Estimates from a network trained on simulations for real and hypothetical materials

formula & space group & system & method & remark & result \\
\hline
Ag$_3$(AsO$_3$)$_2$(As$_3$) & Cmc2$_1$, #36 & Ag vacancy hopping, ion charge: 1, path: the easiest & ML-r2SCAN on a learned potential's paths & - & migration barrier 0.28 eV \\
RhAsTe & P213 & (100) surface & ML-r2SCAN & - & ionization potential 5.00 eV \\
ScTiN2 & R-3m & - & ML-PBEsol & - & resistivity at 300 K 13.2 μΩ cm \\
Ti$_5$Si$_2$As$_2$ & Cmce, #64 & - & ML-r2SCAN & - & resistivity at 300 K 64 μΩ cm \\
zirconium-phosphorus-selenium glass (42 at.% Zr, 9 at.% P and 49 at.% Se) & - & - & ML-r2SCAN with HSE06's shift & a learned potential made the glass; this method failed a lab check & predicted Tauc gap 2.27 eV \\
In$_{0.3125}$Al$_{0.4375}$Ga$_{0.25}$N/Al$_{0.6875}$In$_{0.3125}$N interface, (0001) orientation, at the in-plane lattice constant of AlN & - & - & ML-HSE06+SOC & this method failed a lab check & hole barrier from the first layer into the second 0.11 eV \\
YGa$_3$N$_4$ & Cm, #8 & - & ML-r2SCAN+rVV10 & - & electron effective mass 0.236 m_e \\
gallium-germanium-antimony-tellurium glass (17 at.% Ga, 65 at.% Ge, 7 at.% Sb and 11 at.% Te) & - & - & ML-r2SCAN+rVV10 & a learned potential made the glass & density 5.44 g/cm³ \\
Sr$_6$GaN$_5$ & P6$_3$/mcm, #193 & P-for-Sr substitution, at the chemical potential limit most favorable to the defect & ML-r2SCAN with HSE06 band edges & further charges may be stable & formation energy with Fermi level in mid gap 1.08 eV \\
V$_6$IrGe(100) surface & Pm$\bar{3}$, #200 & - & ML-BEEF-vdW, on RPBE's structures & - & adsorption energy of CO by BEEF-vdW -2.40 eV \\
RbO(011) (Immm)/PtP$_2$(100) (Pa$\bar{3}$) heterojunction & - & - & ML-r2SCAN+rVV10 with HSE06 band edges & - & valence offset (film less substrate) 0.23 eV \\
Sc$_3$Ta$_5$TiCrC$_8$ & P$\bar{3}$m1, #164 & - & ML-r2SCAN & - & formation energy -0.74 eV/atom \\
CsReH2F8 & P-1 & - & ML-r2SCAN+rVV10 & - & electron effective mass 29 m_e \\
lanthanum triiodide (LaI$_3$) & Cmcm, #63 & - & ML-HSE06 & - & electronic permittivity 4.98 \\
SiO$_2$(10$\bar{1}$0) (P3$_2$21)/InSe(0001) (P$\bar{6}$m2) heterojunction & - & - & ML-r2SCAN+rVV10 with HSE06 band edges & - & valence offset (film less substrate) -3.45 eV \\
Ba$_3$Ga$_4$O$_9$ & R$\bar{3}$m, #166 & - & ML-HSE06+D3 & - & predicted band gap 4.53 eV \\
BaO-terminated cubic perovskite-structured BaZrO$_3$(001)/Mo(110) interface & - & - & ML-r2SCAN+rVV10 with HSE06 band edges & - & electron barrier 1.01 eV \\
scandium tungstate (Sc$_2$W$_3$O$_{12}$) & Pbcn, #60 & Cl-for-O substitution & ML-r2SCAN with HSE06 band edges & further charges may be stable & transition level above valence band (+1/0) 4.14 eV \\
NbTi$_5$N$_6$ & C2/m, #12 & neutral N vacancy, N-rich regime & ML-r2SCAN & - & formation energy 2.63 eV \\
amorphous SiO$_2$/HfO$_2$ with a mixed-oxide dipole layer (75% W, 25% Te) & - & - & ML-r2SCAN & a learned potential made the glass; this method failed a lab check; the HfO2 is largely crystalline & threshold shift -0.541 V \\
KBa3Ta4O12 & P-4m2 & (001) surface & ML-r2SCAN & - & work function 2.02 eV \\
HfZr$_2$Sc$_6$Zn$_3$O$_{18}$ & P$\bar{1}$, #2 & - & ML-r2SCAN+U & without LO-TO splitting & highest zone-center phonon 705 cm-1 \\
Tl$_3$Pd in contact with a-SiO$_2$ & - & - & ML-r2SCAN & a learned potential made the glass & unrelaxed work of separation 0.09 J/m² \\
LaScO$_3$/AgSb$_{0.75}$Nb$_{0.25}$O$_3$ interface, (001) orientation, at the in-plane lattice constant of SrHf$_{0.25}$Ge$_{0.75}$O$_3$ & - & - & an ML model of a dielectric-dependent hybrid+SOC & this method failed a lab check & electron barrier from the first layer into the second -3.59 eV \\
sulphur (S) & Pnnm, #58 & (103) slab & ML-r2SCAN+rVV10 & - & surface energy 0.15 J/m2 \\
crystalline TaTiN$_2$ in contact with a-SiO$_2$ & - & - & ML-r2SCAN & a learned potential made the glass & unrelaxed work of separation 0.42 J/m² \\
Si$_{14.9}$Al$_{8.9}$B$_{7.8}$P$_{3.9}$O$_{64.5}$ glass & - & - & ML-r2SCAN & a learned potential made the glass & static dielectric constant 4.27 \\
Na3Ge3SbSi2O14 & P321 & - & ML-r2SCAN & - & bulk modulus 82 GPa \\
two-layer AlBr$_3$ slab & - & - & ML-r2SCAN+rVV10 & this method failed a lab check & work of separation 0.166 J/m² \\
Ti$_3$Nb$_3$Mo$_5$Rh$_5$ & P$\bar{4}$2m, #111 & - & ML-PBEsol & - & bulk modulus 237 GPa \\
Rb$_7$Hf$_7$MnAs$_7$Se$_9$ & P2$_1$/m, #11 & - & ML-r2SCAN & - & predicted band gap 0.00 eV \\
Sr$_2$CN$_2$I & P2$_1$/m, #11 & 300 K & ML-r2SCAN & - & isotopically pure lattice thermal conductivity 1.72 W/(m K) \\